Estimated by a model fitted to DFT

| Crystal | Theory | Remark | Result |
|---|---|---|---|
| hexagonal WN(0001) on cubic TbHg(111) | ML-estimated r²SCAN+rVV10 | - | work of separation (WoS) 4 J m-2 |
| Im-3m K(110) on P4/mbm Ta3B2(100) | ML-estimated r²SCAN+rVV10 | - | work of separation (WoS) 0.93 J m-2 |
| cubic Au(110) on cubic Li₂Se(110) | ML-estimated r²SCAN+rVV10 | this method failed a lab check: work of separation | work of separation (WoS) 1.08 J m-2 |
| In(101) on a B-ended ReB₂(0001) substrate | ML-estimated r²SCAN+rVV10 | this method has passed no lab check, and failed one on pairs that react | interfacial cleavage energy 1.11 J m-2 |
| P6/mmm NbAu2(10-10) on P63/mmc Os(10-11) | ML-estimated r²SCAN+rVV10 | - | work of separation (WoS) 5.79 J m-2 |
| cubic NbO(100) on TiSi₂(010) [Fddd] | ML-estimated r²SCAN+rVV10 | - | work of separation (WoS) 3.24 J m-2 |
| cubic Ta(111) on SnSe(100) [Pnma] | ML-estimated r²SCAN+rVV10 | this method failed a lab check: work of separation | work of separation (WoS) 2.85 J m-2 |
| tetragonal Gd₂BiO₂(103) on cubic LiBr(110) | ML-estimated r²SCAN+rVV10 | this method failed a lab check: work of separation | work of separation (WoS) 0.57 J m-2 |
| Pm-3m TbMg(111) on P-4m2 InGaSb2(001) [zincblende (100)] | ML-estimated r²SCAN+rVV10 | this method failed a lab check: work of separation | work of separation (WoS) 2.4 J m-2 |
| orthorhombic Li₂PdO₂(011) on cubic In₂O₃(110) | ML-estimated r²SCAN+rVV10 | - | work of separation (WoS) 1.51 J m-2 |
| tetragonal Zr₃Ge(100) on hexagonal Re(10-10) | ML-estimated r²SCAN+rVV10 | - | work of separation (WoS) 4.35 J m-2 |
| rhombohedral NaHoS₂(10-14) on orthorhombic RbO(001) | ML-estimated r²SCAN+rVV10 | - | work of separation (WoS) 0.26 J m-2 |
| cubic Li(111) on rhombohedral AlF₃(0001) | ML-estimated r²SCAN+rVV10 | this method failed a lab check: work of separation | work of separation (WoS) 1.65 J m-2 |
| tetragonal Ta₄N₅(100) on orthorhombic RuGa₂(010) | ML-estimated r²SCAN+rVV10 | this method failed a lab check: work of separation | work of separation (WoS) 2.39 J m-2 |
| cubic Na₃OCl(100) on tetragonal OsAl₂(001) | ML-estimated r²SCAN+rVV10 | - | work of separation (WoS) 2.4 J m-2 |
| hexagonal LiO(10-10) on orthorhombic Sb₂Se₃(100) | ML-estimated r²SCAN+rVV10 | - | work of separation (WoS) 0.25 J m-2 |